Formula & Space group & Theory & Crystallographic density D$_x$ [g/cc] \\
\hline
Zn9Ag32As3S4 & R-3m & ML-r2SCAN & 8.5 \\
Hf2ZrFe4Sb4 & Pm & ML-r2SCAN & 9.0 \\